Surrogate-model predictions

We ran ML-estimated r2SCAN on Si-site I with an adjacent Si vacancy [+3] in SiC (4H) and found that its kinetic barrier to long-range diffusion is 5.79 eV. We ran ML-predicted HSE06 on As at a site normally held by Hf with N substituting for O as its nearest neighbour in monoclinic HfO2 (space group P21/c) (remark: shallow levels aren't counted) and found that its transition level below conduction band (+5/+4) is 5.25 eV.